Approximate values from a learned model for known or invented materials

With ML-r²SCAN+rVV10, we obtain for SrIn₂O₄ (001) on AgI (111)B (remark: this method failed a lab check) an ideal work of separation of 0.66 J/m2.
Calculations on TaSn2 on InAlAs2(110) with ML-r²SCAN with HSE06 band edges (remark: this method failed a lab check) yield an n-type Schottky barrier of 0.66 eV.
With ML-r²SCAN, quasi-harmonic to first order, we obtain for Hg₃S₄Zn [I-42m, tetragonal] a mean linear thermal expansion coefficient at 300 K from r2SCAN of 5.5 10⁻⁶/K.
With ML-r²SCAN+rVV10 with HSE06 band edges, we obtain for 1L-WSSe (S side down) supported on Nb₂CS₂ (remark: this method failed a lab check) an n-type Schottky barrier of 1.51 eV.
With ML-r²SCAN, we obtain for ZnSnF6 [I4/m] (remark: without LO-TO splitting) a highest phonon wavenumber at q = 0 (without LO–TO splitting) of 620 1/cm.
With an ML model of a dielectric-dependent hybrid+SOC, we obtain for PbSnO3/BiInO3 on BiScO3(001) (remark: this method failed a lab check) a band offset VBM(PbSnO₃) − VBM(BiInO₃) of -0.24 eV.
With ML-r²SCAN, we obtain for a dilute Te solute in Al [Fm-3m] a solution energy referenced to the solute's elemental chemical potential of 1.79 eV.
With ML-r²SCAN with hybrid band edges, we obtain for amorphous Sm0.6Hf0.4O1.7 on GaN (remark: a learned potential made the glass; this method failed a lab check; 4f levels left out) a conduction-edge offset (barrier for electrons) of 1.59 eV.